Estimates from a network trained on simulations for possibly hypothetical materials (not simulated directly):

ML-DFT (r2SCAN) run on PbCdF4 [P4/mmm] (remark: without LO-TO splitting) finished: top optical phonon = 344 cm-1
ML-r2SCAN+U run on InGa(BO3)2 [R-3] (remark: without LO-TO splitting) finished: top optical phonon = 1239 cm-1
ML-DFT (r2SCAN) run on NaF [P6_3/mmc] (remark: without LO-TO splitting) finished: top optical phonon = 342 cm-1
ML-r2SCANh run on CrWSiO8 [C2221] (remark: without LO-TO splitting) finished: top optical phonon = 1173 cm-1
ML-DFT (r2SCAN) run on Zr3Mn4Co2Si6 [I4/mmm] (remark: without LO-TO splitting) finished: top optical phonon = 465 cm-1
ML-DFT (r2SCAN) run on Sr6Cr9I2Se22 [R-3] (remark: without LO-TO splitting) finished: top optical phonon = 281 cm-1
ML-DFT (r2SCAN) run on KHfMg3CrAgO9 [P2_1/m] (remark: without LO-TO splitting) finished: top optical phonon = 808 cm-1
ML-r2SCAN+U run on CsFeSe4O10 [Pnc2] (remark: without LO-TO splitting) finished: top optical phonon = 901 cm-1
ML-r2SCAN+rVV10 run on MgAg2SiSe4 [I222] (remark: without LO-TO splitting) finished: top optical phonon = 426 cm-1
ML-PBE0 run on CsLuZnF6 [Pnma] (remark: without LO-TO splitting) finished: top optical phonon = 530 cm-1
ML-DFT (r2SCAN) run on NaCrP2S6 [Fdd2] (remark: without LO-TO splitting) finished: top optical phonon = 624 cm-1
ML-r2SCAN+U run on RbAgNiF6 [F-43m] (remark: without LO-TO splitting) finished: top optical phonon = 516 cm-1
ML-r2SCAN+rVV10 run on C6H12F6O8S4Sr [C2/c] (remark: without LO-TO splitting) finished: top optical phonon = 3195 cm-1
ML-DFT (r2SCAN) run on Ba2PdO4 [Cc] (remark: without LO-TO splitting) finished: top optical phonon = 596 cm-1
ML-DFT (r2SCAN) run on FrSmTlHgF7 [P1] (remark: without LO-TO splitting) finished: top optical phonon = 451 cm-1
ML-PBEsol+U run on ZnCuNi2O4 [P2_1/c] (remark: without LO-TO splitting) finished: top optical phonon = 552 cm-1
ML-DFT (r2SCAN) run on Sc2C3 [Fdd2] (remark: without LO-TO splitting) finished: top optical phonon = 1540 cm-1
ML-r2SCANh run on GaRe3O12 [Ia-3] (remark: without LO-TO splitting) finished: top optical phonon = 1081 cm-1
ML-DFT (r2SCAN) run on CaY2BiO6 [R3] (remark: without LO-TO splitting) finished: top optical phonon = 567 cm-1
ML-r2SCAN+rVV10 run on AgAs3 [I-42d] (remark: without LO-TO splitting) finished: top optical phonon = 251 cm-1
ML-DFT (r2SCAN) run on FrKCu2F10 [P-42m] (remark: without LO-TO splitting) finished: top optical phonon = 650 cm-1
ML-r2SCAN+U run on Mg3ZnNiO6 [P2_1] (remark: without LO-TO splitting) finished: top optical phonon = 650 cm-1
ML-r2SCAN+rVV10 run on Zr2N2Po [Pnma] (remark: without LO-TO splitting) finished: top optical phonon = 669 cm-1
ML-DFT (r2SCAN) run on CaThGeTe [P4/mmm] (remark: without LO-TO splitting) finished: top optical phonon = 184 cm-1